Calculated results with some random noise added

| Formula | Symmetry | System | Functional | Remark | (+3/+1) level relative to the valence band maximum [eV] |
|---|---|---|---|---|---|
| HfO2 (hafnium dioxide) | Pca2_1 | N(O)-V(O) | approximate HSE06 hybrid DFT | a level of N_O–v_O may be missing | 1.84 |